Surrogate-model predictions for possibly hypothetical materials:

Ca5P8 (space group C2/m), Ca migration by the vacancy mechanism, charge: 2, path: the easiest | ML-r2SCAN+rVV10 on a learned potential's paths | activation energy for migration: 1.47 eV
hexagonal Mn$_{3}$Ni intermetallic (space group P6$_{3}$/mmc), Mn vacancy hopping, path: the easiest | ML-r2SCAN on a learned potential's paths | activation energy for migration: 0.87 eV
trigonal ZnPa$_{2}$O$_{6}$ (zinc protactinium oxide) (space group P$\bar{3}$1m), Pa vacancy hopping, ion charge: 3, path: the easiest | ML-HSE06 on a learned potential's paths | activation energy for migration: 2.67 eV
tetragonal Y$_{2}$AsSe (space group I4$_{1}$/amd), Se$_{\mathrm{i}}$ diffusion, path: the easiest | ML-r2SCAN on a learned potential's paths | activation energy for migration: 0.63 eV
monoclinic magnesium metasilicate (MgSiO$_{3}$) (space group C2/c), Mg$_{\mathrm{i}}$ diffusion, ion charge: 2, path: the easiest | ML-r2SCAN on a learned potential's paths | activation energy for migration: 1.10 eV
cubic Co$_{11}$Ni$_{2}$Pd$_{3}$ intermetallic (space group Pm$\bar{3}$m), Pd vacancy hopping, path: the easiest | ML-r2SCAN on a learned potential's paths | activation energy for migration: 1.26 eV
tetragonal La$_{3}$Zr$_{2}$ intermetallic (space group P4/mbm), La vacancy hopping, path: the easiest | ML-r2SCAN on a learned potential's paths | activation energy for migration: 0.37 eV
rhombohedral Cu$_{3}$Al$_{4}$SbSe$_{6}$ (space group R3), Sb$_{\mathrm{i}}$ diffusion, ion charge: 3, path: the easiest | ML-HSE06 on a learned potential's paths | activation energy for migration: 0.54 eV
orthorhombic YMgInS$_{4}$ (yttrium magnesium indium sulfide) (space group Imma), S vacancy hopping, ion charge: -2, path: the easiest | ML-r2SCAN+rVV10 on a learned potential's paths | activation energy for migration: 0.91 eV
monoclinic Tm$_{2}$PdAs (thulium palladium arsenide) (space group P2$_{1}$/m), Tm vacancy hopping, path: the easiest | ML-r2SCAN on a learned potential's paths | activation energy for migration: 1.57 eV
rhombohedral NaTl$_{3}$Al$_{6}$Si$_{6}$O$_{21}$(BO$_{3}$)$_{3}$F (space group R3m), F$_{\mathrm{i}}$ diffusion, ion charge: -1, path: the easiest | ML-r2SCAN+U on a learned potential's paths | activation energy for migration: 1.33 eV
orthorhombic PoTeSe (space group Cmc2$_{1}$), Po$_{\mathrm{i}}$ diffusion, ion charge: 2, path: the easiest | ML-r2SCAN+rVV10 on a learned potential's paths | activation energy for migration: 0.61 eV
orthorhombic NiW$_{2}$O$_{6}$ (nickel tungsten oxide) (space group Immm), O vacancy hopping, path: the easiest | ML-r2SCAN+U on a learned potential's paths | activation energy for migration: 1.22 eV
monoclinic ZnFe$_{7}$Si$_{4}$O$_{16}$ (space group Cm), O vacancy hopping, ion charge: -2, path: the easiest | ML-r2SCAN on a learned potential's paths | activation energy for migration: 0.96 eV
orthorhombic magnesium germanium nitride (MgGeN$_{2}$) (space group Pna2$_{1}$), Mg vacancy hopping, ion charge: 2, path: the easiest | ML-HSE06 on a learned potential's paths | activation energy for migration: 0.85 eV
orthorhombic BeY$_{2}$ intermetallic (space group Cmcm), Y vacancy hopping, path: the easiest | ML-r2SCAN on a learned potential's paths | activation energy for migration: 0.64 eV
orthorhombic TcIr$_{3}$O$_{8}$ (technetium iridium oxide) (space group Immm), O vacancy hopping, path: the easiest | ML-r2SCAN on a learned potential's paths | activation energy for migration: 2.68 eV
cubic In$_{3}$GaSb$_{4}$ (indium gallium antimonide) (space group P$\bar{4}$3m), In vacancy hopping, ion charge: 3, path: the easiest | ML-HSE06 on a learned potential's paths | activation energy for migration: 1.52 eV
hexagonal lanthanum indate (LaInO$_{3}$) (space group P6$_{3}$cm), La vacancy hopping, ion charge: 3, path: the easiest | ML-HSE06 on a learned potential's paths | activation energy for migration: 2.60 eV
monoclinic SrGe$_{2}$O$_{5}$ (space group C2/c), Sr vacancy hopping, ion charge: 2, path: the easiest | ML-HSE06 on a learned potential's paths | activation energy for migration: 3.30 eV
orthorhombic copper germanate (CuGeO$_{3}$) (space group Imma), Cu vacancy hopping, ion charge: 2, path: the easiest | ML-r2SCAN on a learned potential's paths | activation energy for migration: 1.59 eV
triclinic SrLa$_{3}$SbSe$_{4}$ (space group P$\bar{1}$), Se$_{\mathrm{i}}$ diffusion, path: the easiest | ML-HSE06 on a learned potential's paths | activation energy for migration: 0.65 eV
Zn7P10 (space group Fdd2), P migration by the interstitial mechanism, charge: 3, path: the easiest | ML-HSE06 on a learned potential's paths | activation energy for migration: 0.80 eV
Bi10As14O35 (space group P1), As migration by the interstitial mechanism, charge: 2, path: the easiest | ML-r2SCAN on a learned potential's paths | activation energy for migration: 0.79 eV
InHgSbSe2 (space group P-1), Hg migration by the vacancy mechanism, charge: 2, path: the easiest | ML-r2SCAN on a learned potential's paths | activation energy for migration: 0.76 eV
monoclinic Sr$_{5}$As$_{8}$ (strontium arsenide) (space group C2/m), Sr vacancy hopping, ion charge: 2, path: the easiest | ML-r2SCAN+rVV10 on a learned potential's paths | activation energy for migration: 1.24 eV
rhombohedral InBiO$_{3}$ (indium bismuth oxide) (space group R$\bar{3}$c), O$_{\mathrm{i}}$ diffusion, path: the easiest | ML-HSE06 on a learned potential's paths | activation energy for migration: 1.26 eV
monoclinic Tl$_{2}$Ru(NO)Cl$_{5}$·2H$_{2}$O (space group P2$_{1}$/c), Tl vacancy hopping, ion charge: 1, path: the easiest | ML-r2SCAN on a learned potential's paths | activation energy for migration: 0.58 eV
hexagonal barium tetragermanate (BaGe$_{4}$O$_{9}$) (space group P$\bar{6}$c2), Ba$_{\mathrm{i}}$ diffusion, ion charge: 2, path: the easiest | ML-HSE06 on a learned potential's paths | activation energy for migration: 2.31 eV
orthorhombic MgGa$_{4}$ intermetallic (space group Pnma), Mg vacancy hopping, path: the easiest | ML-r2SCAN on a learned potential's paths | activation energy for migration: 0.75 eV
NaInSe2 (space group I-42d), Na migration by the vacancy mechanism, charge: 1, path: the easiest | ML-r2SCAN+rVV10 on a learned potential's paths | activation energy for migration: 0.35 eV
chalcopyrite cadmium silicon phosphide, Cd vacancy hopping, ion charge: 2, path: the easiest | ML-HSE06 on a learned potential's paths | activation energy for migration: 0.74 eV